Estimated by a model fitted to DFT

molybdenum phosphide (10-10)/K₂PtS₂ (001) interface | ML-estimated r2SCAN+rVV10 (remark: this method failed a lab check: work of separation) | work of separation 0.54 J/m²
LaGa₂ (10-12)/SrHg (100) interface | ML-estimated r2SCAN+rVV10 | work of separation 1.56 J/m²
NbIr (101)/rubidium tetrafluoroaluminate (111) interface | ML-estimated r2SCAN+rVV10 (remark: this method failed a lab check: work of separation) | work of separation 0.69 J/m²
Ge₂ON₂ (110)/zinc oxide (11-20) interface | ML-estimated r2SCAN+rVV10 | work of separation 2.27 J/m²
R-3m Sb(01-15) on R-3m RbLaO2(0001) | ML-estimated r2SCAN+rVV10 (remark: this method failed a lab check: work of separation) | work of separation 0.31 J/m²
P63/mmc Ti3AlC2(0001) on Pm-3m AuZn(100) | ML-estimated r2SCAN+rVV10 | work of separation 3.72 J/m²
Im-3m V(110) on Pbcn Rh2S3(010) | ML-estimated r2SCAN+rVV10 (remark: this method failed a lab check: work of separation) | work of separation 4.32 J/m²
fcc cobalt (111)/NaHoS₂ (0001) interface | ML-estimated r2SCAN+rVV10 (remark: this method failed a lab check: work of separation) | work of separation 0.44 J/m²
R-3m GeSb2Te4(0001) on F-43m CdSe(111)A | ML-estimated r2SCAN+rVV10 | work of separation 0.29 J/m²
rhodium monotelluride (10-10)/tetragonal lead titanate (100) interface | ML-estimated r2SCAN+rVV10 (remark: this method failed a lab check: work of separation) | work of separation 0.46 J/m²
platinum silicide (101)/calcium zirconate (100) interface | ML-estimated r2SCAN+rVV10 (remark: this method failed a lab check: work of separation) | work of separation 1.37 J/m²
barium magnesium fluoride (010)/yttrium scandate (001) interface | ML-estimated r2SCAN+rVV10 | work of separation 1.16 J/m²
Hf₃AlN (001)/tetragonal lead titanate (100) interface | ML-estimated r2SCAN+rVV10 (remark: this method failed a lab check: work of separation) | work of separation 2.83 J/m²
tantalum diantimonide (20-1)/BaAg₅ (10-10) interface | ML-estimated r2SCAN+rVV10 | work of separation 1.65 J/m²
TiRu (111)/tantalum disulfide (0001) interface | ML-estimated r2SCAN+rVV10 | work of separation 2.66 J/m²
PdGa (100)/barium telluride (100) interface | ML-estimated r2SCAN+rVV10 (remark: this method failed a lab check: work of separation) | work of separation 1.14 J/m²